# Values estimated by a neural network

When orthorhombic NiGe(001) on cubic Mo(110) is calculated with ML-r2SCAN+rVV10 (remark: this method failed a lab check), the work of separation is 3.6 J/m^2.
When Pmmn RuB2(001) on Fd-3m Ge(111) is calculated with ML-r2SCAN+rVV10 (remark: this method failed a lab check), the work of separation is 2.6 J/m^2.